{"formula": "Al₆ZnPd₅", "sg": "Pmc2₁, no. 26", "xc": "ML-r2SCAN", "imaginary part of the dielectric constant due to interband transitions at 0.75 eV": 30.2}
{"formula": "CaSrTe₂", "sg": "P4/mmm, no. 123", "xc": "ML-r2SCAN+rVV10", "constant-volume specific heat capacity at 298 K [J/(g K)]": 0.254}
{"formula": "K2ZnBr4", "sg": "R3", "xc": "ML-r2SCAN+rVV10", "m*_DOS,h [m_0]": 4.8}
{"formula": "Ba2Mg(LaO3)2", "sg": "R-3m", "case": "(01-18) surface, from the bulk band edges", "xc": "ML-r2SCAN", "electron affinity χ [eV]": 0.22}
{"formula": "Rh₂NiEr₄", "sg": "R-3m, no. 166", "xc": "ML-r2SCAN", "650 nm reflectance [%]": 56.4}
{"formula": "Ru₂Ir₇Al₄La₂Ba", "sg": "I4/mmm, no. 139", "xc": "ML-r2SCAN", "worst-axis ρ_0λ [×10⁻¹⁶ Ω m²]": 63}
{"formula": "PBiS3", "sg": "Pnma", "xc": "ML-HSE06+D3", "volume per atom [A^3/atom]": 22.4}
{"formula": "Au₈In₃Zn₈ScMg₄", "sg": "Cm, no. 8", "xc": "ML-r2SCAN", "cohesion energy [eV per atom]": 2.72}